Task: estimate the ML-r²SCAN result for Mg₅Ga₂S₇ (C2/m, monoclinic).
Answer: predicted bandgap 2.18 eV

Task: estimate the ML-r²SCAN result for LaOs2 (P63/mmc).
Answer: predicted bandgap 0.00 eV